crystal; symmetry; case; method; ionization energy [eV]
AgAl3As2Se2; P-4m2; (001) surface; ML-r2SCAN+rVV10; 5.42